Surrogate-model predictions

| Crystal | Space group | System | Functional | Result |
|---|---|---|---|---|
| 4H-SiC | P63mc | Be on C's site next to Ga on Si's site | ML-hybrid DFT (HSE06) | binding energy (positive if they attract) (Be_C(+1) + Ga_Si(-1) → Be_C–Ga_Si(0)) 1.27 eV |
| monoclinic ZrO₂ | P2₁/c | Ba–Nb complex (Ba_Zr–Nb_Zr) | ML-estimated hybrid DFT (HSE06) | binding energy (positive if they attract) (Ba_Zr(0) + Nb_Zr(+1) → Ba_Zr–Nb_Zr(+1)) 0.32 eV |
| HfSiO₄ | I4₁/amd | Al–vacancy complex (Al_Hf–V_O) | estimated hybrid DFT (HSE06) | binding energy (positive if they attract) (Al_Hf(-1) + v_O(-2) → Al_Hf–v_O(-3)) -0.92 eV |
| diamond-cubic Ge | Fd3̄m | S–K complex (S_Ge–Kᵢ) | ML-predicted hybrid DFT (HSE06) | binding energy (positive if they attract) (S_Ge(0) + K_i(+1) → S_Ge–K_i(+1)) 0.69 eV |
| tetragonal GeO₂ | - | Sr–Sr complex (Sr_Ge–Sr_Ge) | surrogate hybrid DFT (HSE06) | binding energy (positive if they attract) (between neutral defects) 2.33 eV |
| diamond (C) | - | Co–vacancy complex (Co_C–V_C) | surrogate hybrid DFT (HSE06) | binding energy (positive if they attract) (Co_C(-1) + v_C(-1) → Co_C–v_C(-2)) 7.82 eV |
| beta-Si3N4 | P63/m | Al on Si's site next to As on N's site | ML-predicted hybrid DFT (HSE06) | binding energy (positive if they attract) (Al_Si(-1) + As_N(+1) → Al_Si–As_N(0)) 0.81 eV |
| ZrSiO4 | I41/amd | Cu on Zr's site next to interstitial H | ML-predicted hybrid DFT (HSE06) | binding energy (positive if they attract) (Cu_Zr(-2) + H_i(+1) → Cu_Zr–H_i(-1)) 1.73 eV |
| A-type La₂O₃ | - | Nb–C complex (Nb_La–Cᵢ) | ML-hybrid DFT (HSE06) | binding energy (positive if they attract) (Nb_La(+2) + C_i(+2) → Nb_La–C_i(+4)) 0.78 eV |
| monoclinic HfO₂ | - | Ta–Ti complex (Ta_Hf–Ti_Hf) | estimated hybrid DFT (HSE06) | binding energy (positive if they attract) (Fermi level at the conduction band's bottom) -0.31 eV |
| cubic Y₂O₃ | - | Hf–Mg complex (Hf_Y–Mg_Y) | ML-predicted hybrid DFT (HSE06) | binding energy (positive if they attract) (between neutral defects) 4.64 eV |
| alpha-SnO | P4/nmm | Si on O's site next to a vacancy of O | ML-estimated hybrid DFT (HSE06) | binding energy (positive if they attract) (Fermi level at the conduction band's bottom) 0.73 eV |
| bixbyite In₂O₃ | Ia3̄ | Ga–vacancy complex (Ga_In–V_In) | ML-predicted hybrid DFT (HSE06) | binding energy (positive if they attract) (Fermi level at the host's own trapped hole's level) 0.32 eV |
| molybdenite (MoS₂) | P6₃/mmc | Nb–N complex (Nb_Mo–Nᵢ) | estimated hybrid DFT (HSE06) | binding energy (positive if they attract) (Nb_Mo(-1) + N_i(0) → Nb_Mo–N_i(-1)) 0.19 eV |
| α-Al2O3 | R-3c | Lu on Al's site next to interstitial H | ML-estimated hybrid DFT (HSE06) | binding energy (positive if they attract) (Fermi level at mid-gap) 0.27 eV |
| h-BN | P6₃/mmc | C–Cl complex (C_N–Cl_N) | estimated hybrid DFT (HSE06) | binding energy (positive if they attract) (Fermi level at the conduction band's bottom) 0.3 eV |
| HfZrO₄ | Pc | Sc–W complex (Sc_Hf–W_Hf), compositionally ordered alloy | ML-predicted hybrid DFT (HSE06) | binding energy (positive if they attract) (Fermi level at the conduction band's bottom) -0.45 eV |
| zinc-blende AlAs | F-43m | Nb on Al's site next to Sn on Al's site | ML-estimated hybrid DFT (HSE06) | binding energy (positive if they attract) (Nb_Al(+2) + Sn_Al(+1) → Nb_Al–Sn_Al(+3)) -0.63 eV |
| rutile SnO₂ | - | In–Lu complex (In_Sn–Lu_Sn) | estimated hybrid DFT (HSE06) | binding energy (positive if they attract) (In_Sn(0) + Lu_Sn(0) → In_Sn–Lu_Sn(0)) 0.69 eV |
| wurtzite AlN | - | Mo–Sc complex (Mo_Al–Sc_Al) | ML-hybrid DFT (HSE06) | binding energy (positive if they attract) (between neutral defects) 0.18 eV |
| zinc-blende SiGe | - | Na–Sc complex (Na_Ge–Sc_Si), compositionally ordered alloy | ML-estimated hybrid DFT (HSE06) | binding energy (positive if they attract) (Fermi level at mid-gap) 0.36 eV |
| rhombohedral perovskite LaAlO₃ | - | In–Li complex (In_La–Liᵢ) | ML-hybrid DFT (HSE06) | binding energy (positive if they attract) (Fermi level at the conduction band's bottom) 0.32 eV |
| CaF₂ | Fm3̄m | Ag–Ag complex (Ag_Ca–Ag_Ca) | ML-hybrid DFT (HSE06) | binding energy (positive if they attract) (Ag_Ca(0) + Ag_Ca(0) → Ag_Ca–Ag_Ca(0)) 0.62 eV |
| quartz (SiO₂) | P3₂21 | Mg–Fe complex (Mg_Si–Feᵢ) | ML-predicted hybrid DFT (HSE06) | binding energy (positive if they attract) (Mg_Si(0) + Fe_i(+2) → Mg_Si–Fe_i(+2)) 2.65 eV |